# ML estimates (not calculations)

Formula	Theory	Remark	Schottky barrier to the conduction band [eV]
zirconium nitride (100) contact to monolayer platinum diselenide	ML-r2SCAN+rVV10 with HSE06 band edges	this method failed a lab check	0.67
lead(111) contact to monolayer WSi2N4	ML-r2SCAN+rVV10 with HSE06 band edges	this method failed a lab check	0.64
nickel monoaluminide (110) contact to monolayer h-BN	ML-r2SCAN+rVV10 with HSE06 band edges	this method failed a lab check	3.43
gallium(010) contact to monolayer tin monoxide	ML-r2SCAN+rVV10 with HSE06 band edges	this method failed a lab check	1.64
palladium(110) contact to monolayer lead iodide	ML-r2SCAN+rVV10 with HSE06 band edges	this method failed a lab check	0.88
monolayer Bi2Te3 on NiAl(110)	ML-r2SCAN+rVV10 with HSE06 band edges	this method failed a lab check	-0.73
monolayer GaTe on Zn(0001)	ML-r2SCAN+rVV10 with HSE06 band edges	this method failed a lab check	0.61
titanium(10-11) contact to monolayer indium monoselenide	ML-r2SCAN+rVV10 with HSE06 band edges	this method failed a lab check	0.91
arsenic(01-12) contact to monolayer antimony telluride	ML-r2SCAN+rVV10 with HSE06 band edges	this method failed a lab check	-0.04
titanium nitride (110) contact to monolayer indium monoselenide	ML-r2SCAN+rVV10 with HSE06 band edges	this method failed a lab check	0.64
tantalum nitride (110) contact to monolayer lead iodide	ML-r2SCAN+rVV10 with HSE06 band edges	this method failed a lab check	1.04
monolayer WSSe (Se side down) on Tl(10-10)	ML-r2SCAN+rVV10 with HSE06 band edges	this method failed a lab check	0.59
cobalt(0001) contact to monolayer platinum disulfide	ML-r2SCAN+rVV10 with HSE06 band edges	this method failed a lab check	1.18
monolayer PtS2 on As(0001)	ML-r2SCAN+rVV10 with HSE06 band edges	this method failed a lab check	0.43
monolayer α-In2Se3 (octahedral In down) on VSe2	ML-r2SCAN+rVV10 with HSE06 band edges	this method failed a lab check	-0.03
copper(110) contact to monolayer phosphorene	ML-r2SCAN+rVV10 with HSE06 band edges	this method failed a lab check	0.44
nickel disilicide (111) contact to monolayer antimonene	ML-r2SCAN+rVV10 with HSE06 band edges	this method failed a lab check	0.89
PdBi2 contact to monolayer MoSSe (Se side down)	ML-r2SCAN+rVV10 with HSE06 band edges	this method failed a lab check	0.51
iridium ditelluride contact to monolayer molybdenum diselenide	ML-r2SCAN+rVV10 with HSE06 band edges	this method failed a lab check	0.98
monolayer GaSe on CuZn(110)	ML-r2SCAN+rVV10 with HSE06 band edges	this method failed a lab check	0.97
copper(100) contact to monolayer WSi2N4	ML-r2SCAN+rVV10 with HSE06 band edges	this method failed a lab check	0.69
monolayer ZrNCl on IrTe2	ML-r2SCAN+rVV10 with HSE06 band edges	this method failed a lab check	0.45
palladium(110) contact to monolayer h-BN	ML-r2SCAN+rVV10 with HSE06 band edges	this method failed a lab check	2.69
titanium(10-11) contact to monolayer α-In2Se3 (tetrahedral indium down)	ML-r2SCAN+rVV10 with HSE06 band edges	this method failed a lab check	0.44
Ta2Se contact to monolayer MoSi2N4	ML-r2SCAN+rVV10 with HSE06 band edges	this method failed a lab check	0.29
ruthenium(11-20) contact to monolayer MoSi2N4	ML-r2SCAN+rVV10 with HSE06 band edges	this method failed a lab check	0.10
zirconium ditelluride contact to monolayer molybdenum ditelluride	ML-r2SCAN+rVV10 with HSE06 band edges	this method failed a lab check	1.17
zinc(0001) contact to monolayer tungsten diselenide	ML-r2SCAN+rVV10 with HSE06 band edges	this method failed a lab check	0.72
scandium(0001) contact to monolayer platinum diselenide	ML-r2SCAN+rVV10 with HSE06 band edges	this method failed a lab check	1.38
monolayer MoTe2 on Ti(0001)	ML-r2SCAN+rVV10 with HSE06 band edges	this method failed a lab check	0.62
niobium carbide (100) contact to monolayer antimony telluride	ML-r2SCAN+rVV10 with HSE06 band edges	this method failed a lab check	-0.37
vanadium ditelluride contact to monolayer hafnium diselenide	ML-r2SCAN+rVV10 with HSE06 band edges	this method failed a lab check	0.27